Estimates from a network trained on simulations for real and hypothetical materials (not first-principles results).

| formula | symmetry | theory | shear modulus [GPa] |
|---|---|---|---|
| tetragonal Sr2Ir6TlGe2Si2In2 | I4/mmm | ML-r2SCAN meta-GGA | 52 |
| hexagonal Al6PdSn2 | P-62m | ML-r2SCAN meta-GGA | 21 |